Properties predicted by machine learning for real and hypothetical materials (not calculations).

Calculations on Er₄Si₂O₇S₃ [I4₁/amd] with ML-r2SCAN (remark: 4f moments left out) yield a total magnetic moment per atom of 0.00 μB/atom.